Approximate values from a learned model for possibly hypothetical materials (not calculations)

ML-r2SCAN+rVV10 predicts that Fr2ZrSe3 (space group No. 63) has a G-modulus of 10 GPa.

ML-DFT (r2SCAN) predicts that Zr13Nb3N16 (space group No. 221) has a G-modulus of 153 GPa.

ML-DFT (r2SCAN) gives Hf3TaZn2 (space group No. 123) a G-modulus of 52 GPa.

ML-DFT (r2SCAN) predicts that ZrTaSi (space group Fmmm) has a G-modulus of 116 GPa.

ML-DFT (r2SCAN) gives La5Ga2B8 (space group P4/mbm) a G-modulus of 58 GPa.

ML-DFT (r2SCAN) predicts that CaPd2Ge (space group C2) has a G-modulus of 30 GPa.

ML-DFT (r2SCAN) gives SbAg(LaO3)2 (space group No. 148) a G-modulus of 34 GPa.

ML-DFT (r2SCAN) gives Sc3Ga4Al2 (space group C2/m) a G-modulus of 64 GPa.